Every entry in this file is a machine-learned estimate of what the listed functional would return, not a calculated or measured result. Some random noise has been added.

For the defect-pair binding energy (all species neutral, positive for attraction) for an extra Mo atom between lattice sites adjacent to P on the As sublattice in InGaAs2 (P-4m2), the ML-predicted HSE06 value is 0.1 eV.
Using ML-predicted HSE06, we find that the defect binding energy (pair and separate parts all uncharged, positive means bound) for a complex of Sn occupying one Si site and Sr on the Ge sublattice at nearest-neighbour separation in SiGe, ordered as zinc blende (the real alloy is random) is about 0.5 eV.
For the complex binding energy (sum of the two neutral formation energies minus that of the neutral pair) for the Bi-on-Sr substitution as a nearest neighbour of Te on the O sublattice in tetragonal SrTiO3, the ML-predicted HSE06 value is 0.52 eV.
[ML-predicted HSE06] The pair stabilization energy (energy saved by combining two neutral defects into a neutral complex) for Pd at an interstitial site in the first coordination shell of Mg on the Ge sublattice in Ge is 1.7 eV.
Estimated minimum segregation energy (interface minus semiconductor interior, at the most favourable site) for the NiZn/Si(001) heterointerface hosting Hf at an interstitial site (remark: an idealized interface) (ML-predicted r2SCAN): -2.78 eV.
Estimated defect-pair binding energy for the nearest-neighbour pair of the C_Si substitutional defect and the Cl_Si substitutional defect in Si (remark: all defects neutral) (ML-predicted HSE06): about 1.6 eV.
